# Values estimated by a neural network (not simulated directly)

Calculations on Ag8Al7Y4Na3Se13S9 (space group C2/c, monoclinic) with ML-r²SCAN and r²SCAN+rVV10 yield an ionic permittivity of 5. With ML-r²SCAN+U and HSE06, we obtain for MnTi5P6O24 (space group P1, triclinic) an ionic permittivity of 7. With ML-PBEsol+U, we obtain for MnSbO4 (space group I41md, tetragonal) an ionic permittivity of 8. Calculations on Zn4MgTe5 (space group I-4, tetragonal) with ML-r²SCAN and r²SCAN+rVV10 yield an ionic permittivity of 2.3. With ML-DFT-r2SCAN, we obtain for double half-Heusler InNi2Ti2Sb an ionic permittivity of 8. With ML-PBEsol+U, we obtain for Cu2Sc2O5 (space group Pbam, orthorhombic) an ionic permittivity of 15. With ML-r²SCAN and r²SCAN+rVV10, we obtain for CaZn3S4 (space group P-43m) an ionic permittivity of 3.6. With ML-DFT-r2SCAN, we obtain for C32H36FeN4 (space group P-1) an ionic permittivity of 0.9.